These calculated values have been blurred a little, so none is exact

wurtzite GaN, In on Ga's site next to interstitial N | approximate HSE06 | binding energy for all-neutral constituents -0.35 eV
alpha-Al2O3, 1NN complex of the Al monovacancy with substitutional N on the O site | approximate HSE06 (remark: N_O–v_Al can rearrange into a lower defect; v_Al can rearrange into a lower defect) | fixed-charge binding energy (q = -1) 2.92 eV
monoclinic Ga2O3, nearest-neighbour pair of one Be atom in place of a host Ga atom and S substituting for O | approximate HSE06 | binding energy with the Fermi level at the conduction band's bottom 0.53 eV
ferroelectric orthorhombic HfO2, nearest-neighbor pair of a vacant O site and F at an O site | approximate HSE06 | binding energy of the pair in charge state +1 -0.02 eV
HfZrO4 (Pc), magnesium at a hafnium site beside aluminum on the zirconium site, an ordered alloy | approximate HSE06 (remark: the host may rearrange around Al_Zr–Mg_Hf(0); Al_Zr–Mg_Hf can rearrange into a lower defect; the host may rearrange around Al_Zr(+1); the host may rearrange around Mg_Hf(+1); a lower state of Mg_Hf(+1) may be missing) | binding energy when E_F lies at the host's own trapped hole's level 0.59 eV
4H-SiC, first-neighbour pair formed by one O atom in an interstitial position and substitutional Ge on the Si site | approximate HSE06 | binding energy for E_F pinned at the valence band's top -0.11 eV